Estimated by a model fitted to DFT

estimated DFT-HSE06 run on α-gallium nitride, N_{i}-Be_{Ga} complex finished: Eb (> 0 is attractive) for neutral defects = 3.18 eV
estimated DFT-HSE06 run on baddeleyite-type hafnium oxide, W_{Hf}-I_{O} complex finished: Eb (> 0 is attractive) for I_{O} (q = +3) + W_{Hf} (q = +2) → (I_{O}-W_{Hf}) (q = +5) = -0.97 eV
ML-DFT-HSE06 run on wurtzite zinc oxide, Mn_{i}-Al_{Zn} complex finished: Eb (> 0 is attractive) for neutral defects = 0.03 eV
estimated DFT-HSE06 run on alpha-quartz SiO2 (P3221), Nb on Si's site next to S on O's site finished: Eb (> 0 is attractive) for Nb_{Si} (q = 0) + S_{O} (q = 0) → (Nb_{Si}-S_{O}) (q = 0) = 0.65 eV
ML-predicted DFT-HSE06 run on ordered Hf0.5Zr0.5O2 (Pc, no. 7), Zr_{i}-Li_{i} complex, alloy in an ordered configuration finished: Eb (> 0 is attractive) for Li_{i} (q = +1) + Zr_{i} (q = -2) → (Li_{i}-Zr_{i}) (q = -1) = 0.79 eV
ML-estimated DFT-HSE06 run on monoclinic ZrO2 (P21/c), Ag on Zr's site next to Cu on Zr's site finished: Eb (> 0 is attractive) for neutral defects = 1 eV
ML-predicted DFT-HSE06 run on sinoite (disilicon dinitride oxide), Sn_{Si}-Ga_{Si} complex finished: Eb (> 0 is attractive) for neutral defects = 0.14 eV
estimated DFT-HSE06 run on 3C-silicon carbide, Mg_{Si}-Cl_{C} complex finished: Eb (> 0 is attractive) for neutral defects = 5.51 eV
ML-estimated DFT-HSE06 run on monoclinic gallium oxide, Mo_{Ga}-Ag_{Ga} complex finished: Eb (> 0 is attractive) for Ag_{Ga} (q = 0) + Mo_{Ga} (q = +3) → (Ag_{Ga}-Mo_{Ga}) (q = +3) = 0.35 eV
estimated DFT-HSE06 run on bixbyite indium oxide (Ia-3, no. 206), Ga_{In}-B_{In} complex finished: Eb (> 0 is attractive) for B_{In} (q = 0) + Ga_{In} (q = 0) → (B_{In}-Ga_{In}) (q = 0) = 0.03 eV
estimated DFT-HSE06 run on sapphire (alumina), C_{i}-Be_{i} complex finished: Eb (> 0 is attractive) for Be_{i} (q = +2) + C_{i} (q = -1) → (Be_{i}-C_{i}) (q = +1) = 2.51 eV
ML-predicted DFT-HSE06 run on 2H-MoS2 (P63/mmc), B on Mo's site next to Ti on Mo's site finished: Eb (> 0 is attractive) for neutral defects = 0.56 eV